# Machine-learning estimates for known or invented materials

La3Fe3Ga8 [C2/m, #12] | ML-r²SCAN | interband ε2 (1.5 eV): 30.1
CaCo5P3 [Pnma, #62] | ML-r²SCAN | states at Fermi level: 0.359 per eV per atom
Zr5MnSb2 [I4/mcm] | ML-r²SCAN | reflectance (450 nm): 43.7 %
TmBaSn [Pnma, #62] | ML-r²SCAN | elastic constant (C66): 26.1 GPa